Estimates for ideal, clean interfaces

With surrogate r2SCAN+rVV10, we obtain for Pm-3m LaPd3(111) on P6322 Ni3N(0001) a work of separation (WoS) of 3.3 J m⁻².
With surrogate r2SCAN+rVV10, we obtain for SrHg(100) [Pm-3m]/CuAu(001) [P4/mmm] a work of separation (WoS) of 2.33 J m⁻².
Calculations on Fe3Si(110) [Fm-3m]/AgCuS(010) [Cmcm] with surrogate r2SCAN+rVV10 (remark: this method failed a lab check: work of separation) yield a work of separation (WoS) of 2.03 J m⁻².
With surrogate r2SCAN+rVV10, we obtain for MgTiO3(01-12) [R-3]/SrCN2(11-20) [R-3m] a work of separation (WoS) of 0.98 J m⁻².